These calculated values have been blurred a little, so none is exact

We ran approximate HSE on a La_Hf-Sc_Hf pair in HZO in Pc, No. 7 (ordered alloy) (remark: the host may rearrange around La_Hf–Sc_Hf(+1); the host may rearrange around La_Hf(+1)) and found that its pair binding energy for (La_Hf-Sc_Hf)¹⁺ formed from La_Hf¹⁺ + Sc_Hf⁰ (isolated defects minus complex) is 1.37 eV.

When Nb on Hf's site next to Sn on Hf's site in monoclinic HfO2 in P21/c is calculated with approximate HSE, the pair binding energy for Fermi level in the middle of the gap (isolated defects minus complex) is 0.31 eV.

When a F_C-V_C pair in 4H-silicon carbide is calculated with approximate HSE, the pair binding energy for (F_C-V_C)¹⁺ formed from F_C¹⁺ + V_C⁰ (isolated defects minus complex) is 1.92 eV.

When a Ti_In-V_In pair in bixbyite indium oxide is calculated with approximate HSE (remark: the host may rearrange around Ti_In–v_In(+2); v_In(+2) can rearrange into a lower defect; the host may rearrange around v_In(+2)), the pair binding energy for Fermi level at the host's own trapped hole's level (isolated defects minus complex) is -0.47 eV.

We ran approximate HSE on B on Si's site next to F on O's site in alpha-quartz SiO2 in P3221 and found that its pair binding energy for (B_Si-F_O)⁰ formed from B_Si¹⁻ + F_O¹⁺ (isolated defects minus complex) is 3.34 eV.

We ran approximate HSE on Cu on Zn's site next to F on O's site in wurtzite ZnO in P63mc and found that its pair binding energy for (Cu_Zn-F_O)¹⁺ formed from Cu_Zn⁰ + F_O¹⁺ (isolated defects minus complex) is 0.64 eV.

When Be on Al's site next to a vacancy of As in zinc-blende AlAs in F-43m is calculated with approximate HSE, the pair binding energy for (Be_Al-V_As)²⁺ formed from Be_Al¹⁻ + V_As³⁺ (isolated defects minus complex) is 1.03 eV.

When a Ca_Zr-Ge_Zr pair in baddeleyite (zirconia) is calculated with approximate HSE (remark: the host may rearrange around Ca_Zr–Ge_Zr(0); the host may rearrange around Ca_Zr(0)), the pair binding energy for neutral pair from neutral constituents (isolated defects minus complex) is 0.94 eV.

We ran approximate HSE on a Zn_Si-Cᵢ pair in silicon (remark: Zn_Si–C_i(0) can rearrange into a lower defect; Zn_Si–C_i(0) has rearranged away from the named sites; the host may rearrange around Zn_Si–C_i(0); Zn_Si–C_i can rearrange into a lower defect) and found that its pair binding energy for neutral pair from neutral constituents (isolated defects minus complex) is 2.28 eV.

When a Si_N-Si_N pair in β-silicon nitride is calculated with approximate HSE, the pair binding energy for neutral pair from neutral constituents (isolated defects minus complex) is 4.81 eV.

We ran approximate HSE on a Be_Ga-Hf_Ga pair in β-gallium oxide and found that its pair binding energy for (Be_Ga-Hf_Ga)¹⁺ formed from Be_Ga⁰ + Hf_Ga¹⁺ (isolated defects minus complex) is 0.01 eV.

When a Fe_Ga-Beᵢ pair in gallium nitride is calculated with approximate HSE, the pair binding energy for Fermi level at the conduction band minimum (isolated defects minus complex) is 1.88 eV.

When an Al_Ge-Al_Ge pair in α-quartz germanium dioxide in P3₁21, No. 152 is calculated with approximate HSE, the pair binding energy for (Al_Ge-Al_Ge)¹⁻ formed from Al_Ge¹⁻ + Al_Ge⁰ (isolated defects minus complex) is 0.6 eV.

We ran approximate HSE on a Zn_Ga-V_Ga pair in gallium arsenide (remark: Zn_Ga–v_Ga(0) can rearrange into a lower defect; the host may rearrange around Zn_Ga–v_Ga(0); Zn_Ga–v_Ga can rearrange into a lower defect; v_Ga can rearrange into a lower defect) and found that its pair binding energy for neutral pair from neutral constituents (isolated defects minus complex) is 0.35 eV.

We ran approximate HSE on Mg on Zn's site next to N on O's site in InGaZnO4 in P2/m (an ordered alloy) (remark: Mg_Zn–N_O(+5) has rearranged away from the named sites; Mg_Zn–N_O(+5) may not be converged; N_O(+5) may not be converged) and found that its pair binding energy for Fermi level at the valence band maximum (isolated defects minus complex) is -0.88 eV.

We ran approximate HSE on a N_Te-Hᵢ pair in zinc telluride and found that its pair binding energy for (N_Te-Hᵢ)⁰ formed from N_Te¹⁻ + Hᵢ¹⁺ (isolated defects minus complex) is 1.84 eV.